NiTe6H14C14Cl (#4) / ML-r²SCAN+rVV10 / enthalpy of formation: 0.01 eV per atom
BeB2O4 (I-4) / ML-DFT (r2SCAN) / ε_∞ (r2SCAN): 2.98
Pd6S (#163) / ML-DFT (r2SCAN) / predicted energy gap: 0.00 eV
monoclinic Te2O5(001)/tetragonal CuAl2(110) junction, coincidence cell 2 / ML-r²SCAN+rVV10 (remark: this method failed a lab check) / work of separation per unit area: 2.84 J/m²
BL LuPS4 / ML-r²SCAN+rVV10 (remark: this method failed a lab check) / separation energy per unit area: 0.228 J/m²
Ti2CuPt5 (Ibam) / ML-DFT (r2SCAN) / compression modulus: 232 GPa
Nb2O11Se2 (#15) / ML-DFT (r2SCAN) / enthalpy of formation: -1.64 eV per atom
CoAl5Te3O18 (Cmm2) / ML-DFT (r2SCAN) / m_h*: 2.62 m₀